Machine-learning estimates, not calculations

crystal  system  functional  fixed-charge binding energy (q = -2) [eV]
monoclinic HfO2  Na on Hf's site next to interstitial Cu  ML-estimated HSE06  1.4